Surrogate-model predictions

1. gallium nitride (GaN), Y-Ga pair (Y_Ga–Gaᵢ): surrogate HSE06 binding energy (Y_Ga⁰ + Gaᵢ⁺ + 2 e⁻ → (Y_Ga-Gaᵢ)⁻, positive = bound) 0.54 eV